Task: estimate the ML-r²SCAN with HSE06 band edges result for substitutional cobalt on the magnesium site in LaMg₂NbN₄ (Pmn2₁) (at the allowed chemical potentials that minimize its formation energy) (remark: further charges may be stable).
Answer: formation energy with the Fermi level at midgap 1.58 eV

Task: estimate the ML-r²SCAN with HSE06 band edges result for substitutional boron on the germanium site in Ba₂Ge (Pnma) (at the allowed chemical potentials that minimize its formation energy) (remark: further charges may be stable).
Answer: formation energy with the Fermi level at midgap 2.25 eV

Q: What does ML-r²SCAN+rVV10 with HSE06 band edges give for a selenium vacancy in magnesium selenide (Fm3̄m) (at the allowed chemical potentials that minimize its formation energy) (remark: further charges may be stable)?
A: The formation energy with the Fermi level at midgap is 0.28 eV.

Q: What does ML-r²SCAN+rVV10 with HSE06 band edges give for Te vacancy in Zn4TeS3 (R3m) (in the growth that favours it most) (remark: further charges may be stable)?
A: The formation energy with the Fermi level at midgap is 0.80 eV.

Task: estimate the ML-r²SCAN+rVV10 with HSE06 band edges result for antisite bismuth on the copper sublattice in BiCuSe₂ (Pnma) (at the allowed chemical potentials that minimize its formation energy) (remark: further charges may be stable).
Answer: formation energy with the Fermi level at midgap 1.51 eV

Task: estimate the ML-r²SCAN with HSE06 band edges result for an oxygen vacancy in Rb₆Er₂MgSiO₉ (C2) (at the allowed chemical potentials that minimize its formation energy) (remark: further charges may be stable).
Answer: formation energy with the Fermi level at midgap 0.84 eV

Q: What does ML-r²SCAN with HSE06 band edges give for substitutional hafnium on the samarium site in CsSm(CO₃)₂ (C2/c) (at the allowed chemical potentials that minimize its formation energy) (remark: further charges may be stable)?
A: The formation energy with the Fermi level at midgap is 0.76 eV.

Task: estimate the ML model of the study of a defect (r²SCAN+rVV10, against HSE06's band edges, with one trapped carrier's self-interaction removed) result for substitutional antimony on the tellurium site in GaTeI (P2₁/c) (remark: further charges may be stable).
Answer: defect formation energy (DFE) with EF at the center of the band gap, under defect-favoring growth conditions 0.60 eV